Estimated by a model fitted to DFT

| Formula | Symmetry | System | Functional | Remark | Result |
|---|---|---|---|---|---|
| GaSb | F-43m | W migration by the interstitial mechanism, zinc-blende, charge +1 | ML-predicted HSE06 | - | diffusion barrier 1.12 eV |
| wurtzite AlN | P63mc | complex of scandium substituting for aluminum and yttrium at an aluminum site | ML-estimated HSE06 | - | binding energy (Fermi level at mid-gap) -0.06 eV |
| polar orthorhombic HfO2 | - | Cr atom at an interstitial site beside Se substituting for O | ML-estimated HSE06 | shallow levels aren't counted | thermodynamic charge transition level (+8/+6) from the valence band 0.37 eV |
| rutile GeO2 | - | In on the Ge sublattice in the first coordination shell of S substituting for O | surrogate HSE06 | - | binding energy (positive if they attract) (In_Ge(-1) + S_O(+2) → In_Ge–S_O(+1)) 1.1 eV |
| β-Si3N4 | - | carbon in place of one silicon atom next to iron substituting for silicon | estimated HSE06 | - | stabilization energy of the pair in C_Si(+1) + Fe_Si(0) → C_Si–Fe_Si(+1) 0.75 eV |
| bixbyite Sc2O3 | - | W on Sc's site next to interstitial Sc | ML-HSE06 | - | neutral complex dissociation energy 2.96 eV |
| Al2O3 | R-3c | I interstitial, q = -1, corundum | ML-estimated r2SCAN | - | rate-limiting migration barrier 1.62 eV |
| 4H-SiC | - | complex of a Pt_C substitution and the C vacancy | ML-HSE06 | - | binding energy of the neutral pair 2.87 eV |
| α-quartz SiO2 | - | complex of C occupying one Si site and an extra Li atom between lattice sites at nearest-neighbour separation | ML-estimated HSE06 | shallow levels aren't counted | (+1/0) level measured from the valence band maximum 5.77 eV |
| diamond cubic Si | Fd-3m | substitutional Ag on the Si site paired with Zn occupying one Si site at nearest-neighbour distance | estimated HSE06 | - | binding energy, neutral complex from neutral partners 1.8 eV |
| cuprite (Cu2O) | - | nearest-neighbour pair of one Al atom in place of a host Cu atom and an extra Co atom between lattice sites | ML-predicted HSE06 | shallow levels aren't counted | ε(+2/+1) above the valence band maximum 0.52 eV |
| wurtzite GaN | - | Zr(i) in charge state +4 | surrogate HSE06 | - | migration barrier 1.74 eV |
| monoclinic ZrO2 | P21/c | Cl on O's site next to P on O's site | estimated HSE06 | shallow levels aren't counted | +2/0 thermodynamic level (from VBM) 2.5 eV |
| zinc-blende GaAs | F-43m | copper in place of one gallium atom paired with a Sc_Ga substitution | surrogate HSE06 | - | energy lowering upon pairing, Cu_Ga(-2) + Sc_Ga(0) → Cu_Ga–Sc_Ga(-2) 0.03 eV |
| zinc-blende SiGe | F-43m | B on Si's site next to S on Si's site, an ordered alloy | ML-HSE06 | shallow levels aren't counted | transition level above valence band (0/-1) 0.98 eV |
| h-BN | P63/mmc | Hf on B's site next to Si on B's site | ML-estimated HSE06 | shallow levels aren't counted | -1/-2 level, VBM-referenced 5.2 eV |
| A-lanthanum sesquioxide | - | manganese interstitial defect neighboring a vanadium interstitial defect | surrogate hybrid DFT (HSE06) | shallow levels aren't counted | charge-state transition level (5+/4+) referenced to the VBM 2.12 eV |
| zircon, ZrSiO4 | - | single Sc atom replacing Zr with a vacant Si site as its nearest neighbour | ML-HSE06 | - | binding energy for Sc_Zr(0) + v_Si(0) → Sc_Zr–v_Si(0) 0.81 eV |
| HfZrO4 | Pc | sulfur in place of one oxygen atom beside cadmium in place of one zirconium atom, an ordered alloy | surrogate HSE06 | shallow levels aren't counted | transition level above valence band (+2/0) 2.16 eV |
| diamond-cubic Ge | Fd-3m | interstitial C with the O_i defect as its nearest neighbour | ML-predicted HSE06 | - | binding energy for C_i(0) + O_i(0) → C_i–O_i(0) 1.26 eV |
| In2O3 | - | -4 state of Sr_In bound to a nearest-neighbour In vacancy, bixbyite | surrogate r2SCAN | - | migration barrier 2.29 eV |